Surrogate-model predictions for materials that may not exist:

* KGdSrF₆ [P2₁/m, monoclinic]: ML-r2SCAN shifted to the HSE06 gap linear absorption coefficient (direct transitions, 589 nm) 0.0 per μm
* Na3ICl2 [P-3m1]: ML-r2SCAN+rVV10 shifted to the HSE06 gap linear absorption coefficient (direct transitions, 589 nm) 0.0 per μm
* Rb₄TlI₅ [I4, tetragonal]: ML-r2SCAN+rVV10 shifted to the HSE06 gap linear absorption coefficient (direct transitions, 589 nm) 0.0 per μm
* C₆H₁₂O₂F₂ [P1̄, triclinic]: ML-r2SCAN+rVV10 shifted to the HSE06 gap linear absorption coefficient (direct transitions, 589 nm) 0.0 per μm
* Rb₃V(PO₄)₂ [P3̄m1, trigonal]: ML-r2SCAN+U shifted to the HSE06 gap linear absorption coefficient (direct transitions, 589 nm) 0.0 per μm
* Ga₂S₃ [R3̄, rhombohedral]: ML-r2SCAN shifted to the HSE06 gap linear absorption coefficient (direct transitions, 589 nm) 0.5 per μm
* Y(OH)3 [R-3]: ML-r2SCAN shifted to the HSE06 gap linear absorption coefficient (direct transitions, 589 nm) 0.0 per μm
* Ba₂Cu₂AlF₁₂ [P1̄, triclinic]: ML-r2SCAN shifted to the HSE06 gap linear absorption coefficient (direct transitions, 589 nm) 2.1 per μm